# Output of a DFT surrogate for known or invented materials

Calculations on a (011) slab of PtSi2 (Pnnm) with ML-r²SCAN yield a workfunction of 4.75 eV.
With ML-r²SCAN+rVV10, we obtain for C11H12ClO4P (P-1) an effective mass of electrons of 6.8 m₀.
With ML-r²SCAN, we obtain for the largely disordered NbY–a-HfO2 interface (remark: a learned potential made the glass) a rigid work of separation of 4.06 J m-2.
With ML-r²SCAN, we obtain for Sc2Sn8Si (Immm) a plasma frequency of 4.59 eV.
Calculations on the WC-terminated W2C(110)/CoAl(110) interface with ML-r²SCAN+rVV10 (remark: this method failed a lab check) yield a work of interfacial separation per unit area of 3.96 J m-2.
Calculations on PdS2 monolayer/CoSi2(110) with ML-r²SCAN+rVV10 yield an unrelaxed W_sep of 1.70 J m-2.
Calculations on amorphous zirconium tantalum oxide (Ta/(Zr+Ta) = 0.18) with ML-r²SCAN+rVV10 (remark: a learned potential made the glass) yield a tensile modulus of 132 GPa.
Calculations on a film of Fm-3m Pd(111) on Pnma GeSe(100) with ML-r²SCAN+rVV10 (remark: this method failed a lab check) yield an interface separation energy of 1.94 J m-2.
Calculations on Sc2Pt3Au3 (Pmmm) with ML-r²SCAN yield a plasma frequency of 3.84 eV.
With ML-r²SCAN, we obtain for the (10-17) surface of CaTi2O2N2 (R-3m) a γ_surf of 1.04 J m-2.
With ML-r²SCAN, we obtain for Gd4BiCr2I3 (P21/m) a predicted electronic band gap of 0.00 eV.
Calculations on a Nb3Au/N-terminated diamond(100) Schottky contact with ML-r²SCAN with HSE06 band edges (remark: this method failed a lab check) yield an n-type Schottky barrier height of 3.41 eV.
With ML-r²SCAN+rVV10, we obtain for MgGeAsP (Cc) a modulus of rigidity (G) of 31.8 GPa.
Calculations on a (10-1) slab of MnCoSi (C2/m) with ML-r²SCAN yield a workfunction of 4.46 eV.
With ML-r²SCAN, we obtain for FeHRuI (P-4m2) a plasma frequency of 2.00 eV.
Calculations on a (001) slab of La2PdSn (P21/m) with ML-r²SCAN yield a workfunction of 2.34 eV.
Calculations on an isolated Ti solute atom in fcc Cu with ML-r²SCAN yield a heat of solution ΔH_sol from the pure element of 0.26 eV.
Calculations on a (130) slab of CaLaAgO2S (Cmcm) (from the bulk band edges) with ML-r²SCAN yield an ionization potential of 4.34 eV.
With ML-r²SCAN+rVV10 with HSE06 band edges, we obtain for a film of Fm-3m CaS(100) on Pnna GeAsSe(001) a barrier height for holes going from CaS to GeAsSe of 0.56 eV.
Calculations on K2Cd3GeAs4 (I4/mmm) with ML-r²SCAN yield a bulk modulus K of 32.0 GPa.
Calculations on MoSe2 monolayer/TaS2 with ML-r²SCAN+rVV10 with HSE06 band edges (remark: this method failed a lab check) yield an n-type Schottky barrier height of 1.77 eV.
Calculations on Pb2InTaO6 (C2/m) with ML-r²SCAN+rVV10 yield an isotopically pure average lattice thermal conductivity at room temperature (r2SCAN, BTE) of 1.51 W/(m K).
Calculations on CaGe (P4/mmm) with ML-r²SCAN yield a predicted electronic band gap of 0.00 eV.
Calculations on R-3m Ba3Nb2O8(01-12) on P63mc CdS(10-10) with ML-r²SCAN+rVV10 with HSE06 band edges yield a barrier height for holes going from Ba3Nb2O8 to CdS of -1.51 eV.